PdYSb (space group P4/nmm), (001) surface plane by ML-r²SCAN → surface energy 0.80 J/m²
SrAu on amorphous ZrO2 by ML-r²SCAN (remark: a learned potential made the glass) → unrelaxed work of separation 2.21 J/m²
Sc2PSe (space group R-3m), (10-14) surface by ML-PBEsol → surface energy 0.72 J/m²
Pd2Ge on Si(110) by ML-r²SCAN with HSE06 band edges (remark: this method failed a lab check) → electron barrier 0.58 eV
GaCuZr4 (space group P1) by ML-r²SCAN → formation energy -0.27 eV per atom
LaMg2Cu2O4Se2 (space group I4/mmm) by ML-r²SCAN+rVV10 → plasma frequency 2.20 eV
LaAl0.25Ga0.75O3–KTaO3 heterointerface on LSAT(001) by an ML model of a dielectric-dependent hybrid with spin–orbit coupling (remark: this method failed a lab check) → electron barrier from the first layer into the second -2.18 eV
ScCa2Sr6O9 (space group P-3m1), (0001) surface plane by ML-r²SCAN+rVV10 → surface energy 0.78 J/m²
amorphous Si51Hf27Al22 oxide by ML-r²SCAN (remark: a learned potential made the glass) → static dielectric constant 7.33
MoB (112) (α-MoB structure) with a Ta (110) overlayer by ML-r²SCAN+rVV10 (remark: this method failed a lab check) → work of separation 5.12 J/m²
Au9Bi10Ca2Rb (space group I4/m) by ML-r²SCAN+rVV10 → plasma frequency 3.24 eV
AuInSe2 (space group Cc) by ML-r²SCAN+rVV10 → hole mass 0.64 m_e